formula	symmetry	case	theory	remark	result
ZnCd4CoMo2O12	P-6m2	-	ML-r2SCAN+U and HSE06	-	electronic part of the relative permittivity (ε$_{el}$) 4.94
ErGaO$_{3}$(111)	P$\bar{1}$	-	ML-r2SCAN meta-GGA	-	surface energy 1.16 J m-2
Ba$_{10}$Al$_{4}$Si$_{6}$S	Immm	-	ML-r2SCAN meta-GGA	-	free-carrier plasma frequency 1.32 eV
Cu$_{3}$La in contact with a-SiO$_{2}$	-	-	ML-r2SCAN meta-GGA	a learned potential made the glass	unrelaxed W$_{sep}$ 1.94 J m-2
Ag$_{3}$ZnCo$_{3}$(001)	Cmcm	-	ML-r2SCAN meta-GGA	-	surface energy 0.95 J m-2
Pnnm FeAs2(101) on Cmc21 Si2N2O(100)	-	-	ML-r2SCAN+rVV10 with HSE06 band edges	-	E$_{v}$(FeAs$_{2}$) - E$_{v}$(Si$_{2}$N$_{2}$O) 2.00 eV
bilayer BaAs$_{2}$F$_{12}$	-	-	ML-r2SCAN+rVV10	this method failed a lab check	interlayer separation energy 0.232 J m-2
amorphous Se50Sb34Zn16 oxide	-	-	ML-r2SCAN+rVV10	a learned potential made the glass	ΔE$_{form}$ -1.30 eV per atom
ScNb$_{3}$(AsO$_{4}$)$_{6}$	R3	-	ML-HSE06 hybrid DFT	-	electronic part of the relative permittivity (ε$_{el}$) 3.25
Mn3LaAg2	Cmmm	-	ML-r2SCAN meta-GGA	-	bulk modulus B 68 GPa
Y6Ir2O	P21/c	(001) surface	ML-r2SCAN meta-GGA	-	vacuum work function 2.85 eV
WBeP$_{2}$(10$\bar{1}$2)	P6$_{3}$/mmc	-	ML-r2SCAN meta-GGA	-	surface energy 1.54 J m-2
amorphous Al75Zr15Ta10 oxide	-	-	ML-r2SCAN+rVV10	a learned potential made the glass	ΔE$_{form}$ -3.27 eV per atom
junction between CaTiO$_{3}$ and SrHf$_{x}$Sn$_{1-x}$O$_{3}$ (x = 0.5) grown on Sr$_{0.5}$Ca$_{0.5}$GeO$_{3}$(001)	-	-	an ML model of a dielectric-dependent hybrid + spin-orbit coupling	this method failed a lab check	E$_{v}$(CaTiO$_{3}$) - E$_{v}$(SrHf$_{0.5}$Sn$_{0.5}$O$_{3}$) 0.72 eV
amorphous Mo58Y23Zr19 oxide	-	-	ML-r2SCAN meta-GGA	a learned potential made the glass	low-frequency dielectric constant 15.2
CuTe(001) [Pmmn]/Cs$_{2}$O(0001) [R$\bar{3}$m]	-	-	ML-r2SCAN+rVV10 with HSE06 band edges	this method failed a lab check	electron Schottky barrier 1.68 eV